Estimated by a model fitted to DFT

[ML-predicted r2SCAN+rVV10] FeNi₃(100)/SrGd₂O₄(001) (remark: this method failed a lab check: work of separation): work per unit area to separate the interface into two free surfaces = 1.56 J/m²
[ML-predicted r2SCAN+rVV10] AlAs(100)/tetragonal HfO₂(001): work per unit area to separate the interface into two free surfaces = 1.44 J/m²
[ML-predicted r2SCAN+rVV10] Re(0001) on a Sc₂O₃(110) substrate (remark: this method failed a lab check: a work of adhesion's change between two substrates): reversible work per unit area to separate the interface into two free surfaces = 1.52 J/m²
[ML-predicted r2SCAN+rVV10] FePt(001)/Hf₂S(0001): work per unit area to separate the interface into two free surfaces = 4.79 J/m²
[ML-predicted r2SCAN+rVV10] V(110)/Mg₃Nb₆O₁₁(10-10) (remark: this method failed a lab check: work of separation): work per unit area to separate the interface into two free surfaces = 3.06 J/m²
[ML-predicted r2SCAN+rVV10] Pm-3m FeNi3(111) on P-3m1 Sc2C(0001): work per unit area to separate the interface into two free surfaces = 3.9 J/m²
[ML-predicted r2SCAN+rVV10] Cu₃Al(100)/Ni₂Si(101): work per unit area to separate the interface into two free surfaces = 3.53 J/m²
[ML-predicted r2SCAN+rVV10] P63/mmc Ru(0001) on F-43m SiGe(110) (remark: this method failed a lab check: work of separation): work per unit area to separate the interface into two free surfaces = 3.97 J/m²
[ML-predicted r2SCAN+rVV10] Tl(0001) on a Sr-terminated SrZrO₃(010) substrate (remark: this method failed a lab check: a work of adhesion's change between two substrates): reversible work per unit area to separate the interface into two free surfaces = 0.6 J/m²
[ML-predicted r2SCAN+rVV10] Mg(0001)/Pd₇Se₂(10-1): work per unit area to separate the interface into two free surfaces = 2.77 J/m²
[ML-predicted r2SCAN+rVV10] LaPd₃(100)/KAuO₂(010) (remark: this method failed a lab check: work of separation): work per unit area to separate the interface into two free surfaces = 0.4 J/m²
[ML-predicted r2SCAN+rVV10] Zr₃AlN(001)/Pt(111): work per unit area to separate the interface into two free surfaces = 5.1 J/m²
[ML-predicted r2SCAN+rVV10] P63/m Nb3Se4(11-20) on P63mc CdSe(10-10) (remark: this method failed a lab check: work of separation): work per unit area to separate the interface into two free surfaces = 0.55 J/m²
[ML-predicted r2SCAN+rVV10] Zn(0001) on a HfGeO₄(001) substrate (remark: this method failed a lab check: a work of adhesion's change between two substrates): reversible work per unit area to separate the interface into two free surfaces = 0.38 J/m²
[ML-predicted r2SCAN+rVV10] AlB2-type YSi₂(10-10)/ScRh₃(110): work per unit area to separate the interface into two free surfaces = 4.52 J/m²
[ML-predicted r2SCAN+rVV10] Ta₂AlC(0001)/NiSb(0001): work per unit area to separate the interface into two free surfaces = 4.46 J/m²
[ML-predicted r2SCAN+rVV10] P4/mmm Sr2Nb5O9(001) on Fm-3m SrS(100) (remark: this method failed a lab check: work of separation): work per unit area to separate the interface into two free surfaces = 1.79 J/m²
[ML-predicted r2SCAN+rVV10] NbPd₃(001)/AuSn(0001): work per unit area to separate the interface into two free surfaces = 2.96 J/m²
[ML-predicted r2SCAN+rVV10] FeAl₃Si₂(110)/TaN(11-20) [P-62m]: work per unit area to separate the interface into two free surfaces = 2.19 J/m²
[ML-predicted r2SCAN+rVV10] I4/mcm CuAl2(101) on I4/mmm Ca4Bi2O(001) (remark: this method failed a lab check: work of separation): work per unit area to separate the interface into two free surfaces = 0.97 J/m²
[ML-predicted r2SCAN+rVV10] Na(110) on a Nb₂C(01−12) substrate (remark: this method has passed no lab check, and failed one on pairs that react): reversible work per unit area to separate the interface into two free surfaces = 1.13 J/m²
[ML-predicted r2SCAN+rVV10] La(111) on a corundum-structured In₂O₃(0001) substrate (remark: this method failed a lab check: a work of adhesion's change between two substrates): reversible work per unit area to separate the interface into two free surfaces = 3.14 J/m²
[ML-predicted r2SCAN+rVV10] ZnSnP₂(110)/NaBr(110): work per unit area to separate the interface into two free surfaces = 0.64 J/m²
[ML-predicted r2SCAN+rVV10] Nb₃Sn(100)/Sb(0001): work per unit area to separate the interface into two free surfaces = 2.1 J/m²